Surrogate-model predictions

I4/mmm La2BiO2(103) on P4/mmm NbRu(111) | estimated r2SCAN+rVV10 | interface separation energy: 2.38 J/m2
ZrTe(11-20) [P-6m2] grown on V3Ge(111) [Pm-3n] | estimated r2SCAN+rVV10 | interface separation energy: 2.69 J/m2
Ra(110) [Im-3m] grown on RuO2(110) [P4_2/mnm] | estimated r2SCAN+rVV10 | interface separation energy: 2.87 J/m2
Fd-3m LaRu2(111) on Pm-3m VIr3(100) | estimated r2SCAN+rVV10 | interface separation energy: 3.88 J/m2
Al(111) [Fm-3m] grown on LaBO3(100) [Pnma] | estimated r2SCAN+rVV10 (remark: this method failed a lab check: work of separation) | interface separation energy: 0.9 J/m2
TaC(100) [Fm-3m] grown on W(100) [Pm-3n] | estimated r2SCAN+rVV10 | interface separation energy: 4.04 J/m2
Ce(001) on tugarinovite-structured WO2(111) | estimated r2SCAN+rVV10 (remark: this method has passed no lab check, and failed one on pairs that react) | work of interfacial separation per unit area: 2.63 J/m2
Os(10-10) [P6_3/mmc] grown on ZrAl3(001) [I4/mmm] | estimated r2SCAN+rVV10 | interface separation energy: 5.01 J/m2
Hf3Al3C5(0001) [P6_3/mmc] grown on Nb(110) [Im-3m] | estimated r2SCAN+rVV10 | interface separation energy: 3.37 J/m2
HfS3(001) [P2_1/m] grown on RbLaO2(10-14) [R-3m] | estimated r2SCAN+rVV10 | interface separation energy: 0.49 J/m2
RbSmSe2(10-14) [R-3m] grown on BiAlO3(11-20) [R3c] | estimated r2SCAN+rVV10 | interface separation energy: 0.99 J/m2
ScSe(100) [Fm-3m] grown on ErMg(110) [Pm-3m] | estimated r2SCAN+rVV10 | interface separation energy: 1.47 J/m2
I4/m Ti4O5(100) on Cmcm InVO4(010) | estimated r2SCAN+rVV10 (remark: this method failed a lab check: work of separation) | interface separation energy: 2.54 J/m2
Al(111) [Fm-3m] grown on KLaTe2(0001) [R-3m] | estimated r2SCAN+rVV10 (remark: this method failed a lab check: work of separation) | interface separation energy: 0.21 J/m2
Pnma Cs2S(101) on Pmc21 InGaN2(010) [wurtzite (10-10)] | estimated r2SCAN+rVV10 | interface separation energy: 0.82 J/m2
Cu2SnTe3(010) [Imm2] grown on InN(11-20) [P6_3mc] | estimated r2SCAN+rVV10 (remark: this method failed a lab check: work of separation) | interface separation energy: 0.85 J/m2
HfSiS(001) [P4/nmm] grown on Pd7Se4(010) [P2_12_12] | estimated r2SCAN+rVV10 | interface separation energy: 1.11 J/m2
NdPt2(111) [Fd-3m] grown on Si(110) [Fd-3m] | estimated r2SCAN+rVV10 (remark: this method failed a lab check: work of separation) | interface separation energy: 3.24 J/m2
Fm-3m TbTe(100) on I41/amd HfSiO4(101) | estimated r2SCAN+rVV10 (remark: this method failed a lab check: work of separation) | interface separation energy: 1.09 J/m2
AuZn(110) [Pm-3m] grown on ZrSi(001) [Cmcm] | estimated r2SCAN+rVV10 | interface separation energy: 2.64 J/m2
NiSi(011) [Pnma] grown on HgCdO2(100) [C2/m] | estimated r2SCAN+rVV10 (remark: this method failed a lab check: work of separation) | interface separation energy: 1.77 J/m2
LaSn3(111) [Pm-3m] grown on Mg(0001) [P6_3/mmc] | estimated r2SCAN+rVV10 | interface separation energy: 1.32 J/m2
Fm-3m Cu(110) on I4/mcm Cr5B3(101) | estimated r2SCAN+rVV10 | interface separation energy: 4.11 J/m2
Li(110) [Im-3m] grown on Li2ZrF6(10-11) [P-31m] | estimated r2SCAN+rVV10 (remark: this method failed a lab check: work of separation) | interface separation energy: 0.69 J/m2